{"formula": "LiC(112) on top of Ag3PS4(100)", "xc": "ML-r2SCAN+rVV10 with HSE06 band edges", "valence-band offset (LiC minus Ag3PS4) [eV]": -1.5}
{"formula": "CaTiO3(010) on top of AgInTe2(110)", "xc": "ML-r2SCAN+rVV10 with HSE06 band edges", "valence-band offset (CaTiO3 minus AgInTe2) [eV]": -2.8}